Surrogate-model predictions

formula  symmetry  case  theory  result
hafnon (HfSiO4)  -  Na_Si-V_Si pair  surrogate HSE06  binding energy (positive if they attract) (Na_Si(-2) + v_Si(-1) → Na_Si–v_Si(-3)) 1.31 eV
zinc-blende GaAs  -  nearest-neighbor pair of a lithium atom occupying a gallium site and gallium replacing an arsenic atom  ML-predicted HSE06  binding energy when E_F lies at the conduction band's bottom -1.02 eV
θ-Al2O3  -  As substituting for Al paired with a Na interstitial  surrogate HSE06  charge-conserving binding energy for As_Al(+1) + Na_i(+1) → As_Al–Na_i(+2) -0.37 eV
monoclinic HfO2  -  aluminum on the hafnium site next to a Cu_Hf substitution  estimated HSE06  charge-neutral pair binding energy 1.29 eV
fluorite CaF2  -  O replacing a F atom paired with a missing F atom  ML-predicted HSE06  neutral complex dissociation energy 4.5 eV
β-Si3N4  -  Zn in place of one Si atom beside substitutional O on the N sublattice  surrogate HSE06  binding energy (positive if they attract) (between neutral defects) 5.07 eV
Hf0.5Zr0.5O2 in hafnia's polar orthorhombic form, with Hf and Zr in alternate (001) planes  -  Be on Zr's site next to Sr on Zr's site  ML-HSE06  binding energy (positive if they attract) (between neutral defects) 2.01 eV
4H-SiC  -  1NN complex of the In-on-C substitution with the Fe_i defect  ML-HSE06  complex binding energy, In_C(+1) + Fe_i(+1) → In_C–Fe_i(+2) 0.63 eV
cubic diamond (C)  -  complex of S substituting for C and an extra, interstitial O atom  surrogate HSE06  energy released by the reaction S_C(+1) + O_i(-2) → S_C–O_i(-1) 4.49 eV
A-type La2O3  -  Si on La's site next to interstitial Mn  ML-estimated HSE06  E_B (neutral) 1.69 eV
monoclinic ZrO2  P21/c  Mg on Zr's site next to Se on O's site  ML-estimated HSE06  E_B (neutral) 2.67 eV
zinc-blende InP  -  Ta on the In sublattice and Ni at an interstitial site on neighbouring sites  ML-estimated HSE06  binding energy (positive if they attract) (between neutral defects) 0.28 eV
wurtzite GaN  P63mc  Ag atom occupying a Ga site next to a S atom occupying a N site  surrogate HSE06  reaction energy gain for Ag_Ga(-1) + S_N(+1) → Ag_Ga–S_N(0) 0.98 eV
anatase TiO2  -  Sn-on-Ti substitution and the Zn-on-Ti substitution on neighbouring sites  estimated HSE06  defect-pair binding energy for Sn_Ti(0) + Zn_Ti(-2) → Sn_Ti–Zn_Ti(-2) 0.04 eV
silicon  -  Be on Si's site next to P on Si's site  ML-estimated HSE06  neutral complex dissociation energy 2.27 eV
rutile GeO2  P42/mnm  complex of N at an O site and a Co interstitial  estimated HSE06  charge-neutral pair binding energy 2.4 eV
beta-Ga2O3  C2/m  Sn_Ga-Be_i pair  ML-estimated HSE06  reaction energy gain for Sn_Ga(+1) + Be_i(+2) → Sn_Ga–Be_i(+3) -0.77 eV
wurtzite AlN  -  complex of silver at an aluminum site and a N_i interstitial  ML-predicted HSE06  binding energy for Ag_Al(-1) + N_i(+1) → Ag_Al–N_i(0) 1.78 eV
CuAu-I ordered InGaAs2  P-4m2  Re on In's site next to Sn on In's site, an ordered alloy  ML-HSE06  energy released by the reaction Re_In(+1) + Sn_In(+1) → Re_In–Sn_In(+2) -0.25 eV
wurtzite ZnO  P63mc  F_i-Zn_i pair  estimated HSE06  neutral binding energy 3.38 eV
monoclinic GaInO₄Zn  P2/m  interstitial vanadium adjacent to a Li substitutional on Zn, modeled as an ordered alloy  surrogate HSE06  pairing energy (isolated defects minus complex) for EF at midgap 1.83 eV
bixbyite In2O3  -  N substituting for O next to S at a site normally held by O  surrogate HSE06  neutral binding energy 0.49 eV
bulk 2H-MoS2  -  interstitial Li next to interstitial N  estimated HSE06  binding energy (positive if they attract) (between neutral defects) 1.59 eV
quartz (SiO2)  P3221  F on O's site next to interstitial K  ML-HSE06  binding energy at E_F = mid-gap -0.8 eV
zinc-blende CdTe  F-43m  Ag on Cd's site next to Mg on Cd's site  ML-predicted HSE06  complex binding energy for total charge 0 0.05 eV
bixbyite Sc2O3  -  extra, interstitial nickel atom beside phosphorus substituting for scandium  ML-predicted HSE06  association energy for P_Sc(-2) + Ni_i(0) → P_Sc–Ni_i(-2) 1.97 eV
wurtzite BeO  P63mc  P_Be-V_O complex  ML-estimated HSE06  binding energy (positive if they attract) (P_Be(0) + v_O(0) → P_Be–v_O(0)) 2.78 eV
BN  F-43m  Ga_N-W_B pair  ML-estimated HSE06  pair binding energy for a Fermi level at the conduction band's bottom 1.68 eV
rock-salt MgO  -  substitutional La on the Mg site neighboring vanadium at an interstitial site  estimated hybrid DFT (HSE06)  pairing energy (positive = bound) for ($\mathrm{La_{Mg}}$-$\mathrm{vanadium_{i}}$)$^{-}$ from $\mathrm{La_{Mg}}^{+}$ + $\mathrm{vanadium_{i}}^{0}$ + 2 e⁻ 0.78 eV
orthorhombic Si2N2O  -  As_N-V_Si pair  ML-HSE06  binding energy (attraction positive) for As_N(+1) + v_Si(0) → As_N–v_Si(+1) 6.12 eV
bixbyite Y2O3  -  F_O-I_O complex  ML-estimated HSE06  binding energy of the complex formed via F_O(+1) + I_O(+1) → F_O–I_O(+2) 0.06 eV